Rough figures, taken from calculations and perturbed at random

β-gallium oxide, pair made of gallium-site lithium and gallium-site zinc / approximate HSE06 hybrid DFT / (0/−) acceptor level above the valence band: 1.47 eV
CuAu-I ordered In₀.₅Ga₀.₅As, pair made of indium-site tin and an indium vacancy defect, an ordered alloy / approximate HSE06 hybrid DFT (remark: Sn_In–v_In can rearrange into a lower defect; v_In can rearrange into a lower defect) / pair binding energy for neutral pair from neutral constituents (energy released on pairing): 0.94 eV
monoclinic HfO2 [P21/c], N on O's site next to Sn on Hf's site / approximate HSE06 hybrid DFT (remark: some electrons of N_O–Sn_Hf(-3) may be the host's own) / pair binding energy for n-type limit, E_F = E_c (energy released on pairing): -0.74 eV
beta-silicon nitride, pair made of silicon-site boron and silicon-site phosphorus / approximate HSE06 hybrid DFT (remark: some electrons of B_Si–P_Si(-4) may be the host's own; B_Si–P_Si(-4) may not be converged) / (2−/4−) transition level above the valence band: 5.84 eV
silicon (Si), argon hopping between interstitial positions, q = 0 / approximate r2SCAN meta-GGA / 3D migration barrier: 1.32 eV
4H-silicon carbide [P6₃mc], pair made of silicon-site beryllium and silicon-site beryllium / approximate HSE06 hybrid DFT (remark: Be_Si–Be_Si can rearrange into a lower defect) / (−/2−) double acceptor level above the valence band: 1.26 eV
monoclinic ZrO2 [P21/c], Ca on Zr's site next to a vacancy of O / approximate HSE06 hybrid DFT (remark: the host may rearrange around Ca_Zr–v_O(+2); a lower state of Ca_Zr–v_O(+2) may be missing; the host may rearrange around Ca_Zr(0)) / pair binding energy for Ca(Zr)⁰ + Vac(O)²⁺ -> (Ca(Zr)–Vac(O))²⁺ (energy released on pairing): 0.95 eV
gallium nitride (GaN), pair made of gallium-site calcium and nitrogen-site sulfur / approximate HSE06 hybrid DFT / pair binding energy for p-type limit, E_F = E_v (energy released on pairing): 0.26 eV
gold (Au), vacancy-mediated nickel diffusion on the gold sublattice / approximate r2SCAN meta-GGA (remark: 2 of the search's elastic bands or relaxations gave no result, which could hide a lower path) / 3D migration barrier: 0.57 eV
hexagonal lanthanum oxide [P-3m1], gallium hopping between interstitial positions, q = +1 / approximate r2SCAN meta-GGA / migration barrier in the (0 0 1) plane: 1.48 eV
bulk 2H-tungsten diselenide [P6₃/mmc], nitrogen hopping between interstitial positions, q = -1 / approximate r2SCAN meta-GGA / migration barrier in the (0 0 1) plane: 2.19 eV
θ-Al2O3 [C2/m], Mg on Al's site next to a vacancy of Al / approximate HSE06 hybrid DFT (remark: Mg_Al–v_Al(-3) may not be converged; Mg_Al–v_Al can rearrange into a lower defect) / pair binding energy for Mg(Al)⁻ + Vac(Al)²⁻ -> (Mg(Al)–Vac(Al))³⁻ (energy released on pairing): -0.59 eV
gallium arsenide (GaAs), pair made of a gallium-on-arsenic antisite defect and arsenic-site silicon / approximate HSE06 hybrid DFT / pair binding energy for Ga(As)⁰ + Si(As)⁻ -> (Ga(As)–Si(As))⁻ (energy released on pairing): 0.39 eV
zinc selenide (ZnSe), potassium hopping between interstitial positions, q = +1 / approximate r2SCAN meta-GGA / 3D migration barrier: 0.8 eV
quartz (silica) [P3₂21], pair made of silicon-site germanium and an oxygen self-interstitial / approximate HSE06 hybrid DFT / pair binding energy for neutral pair from neutral constituents (energy released on pairing): -0.43 eV
rutile titanium dioxide [P4₂/mnm], helium hopping between interstitial positions, q = 0 / approximate HSE06 hybrid DFT / barrier to migration in the [0 0 1] direction: 0.01 eV
aluminum nitride (AlN), pair made of aluminum-site boron and aluminum-site calcium / approximate HSE06 hybrid DFT / (0/−) acceptor level above the valence band: 1.66 eV
zinc-blende SiGe [F-43m], P on Ge's site next to interstitial F, an ordered alloy / approximate HSE06 hybrid DFT (remark: F_i can rearrange into a lower defect) / pair binding energy for neutral pair from neutral constituents (energy released on pairing): 1.81 eV
IGZO (InGaZnO₄) [P2/m], pair made of indium-site tin and an oxygen self-interstitial, an ordered alloy / approximate HSE06 hybrid DFT / pair binding energy for neutral pair from neutral constituents (energy released on pairing): -0.16 eV
tetragonal strontium titanate [I4/mcm], fluorine hopping between interstitial positions, q = -1 / approximate HSE06 hybrid DFT / migration barrier in the (1 1 0) plane: 0.52 eV
indium phosphide (InP), iron hopping between interstitial positions, q = +2, unpaired electrons: 4 / approximate r2SCAN meta-GGA / 3D migration barrier: 0.78 eV
Cu2O [Pn-3m], N on O's site next to Zn on Cu's site / approximate HSE06 hybrid DFT / pair binding energy for N(O)⁻ + Zn(Cu)⁺ -> (N(O)–Zn(Cu))⁰ (energy released on pairing): 0.55 eV
gallium phosphide (GaP), pair made of gallium-site zinc and hydrogen in an interstitial position / approximate HSE06 hybrid DFT / (0/2−) transition level above the valence band: 2.12 eV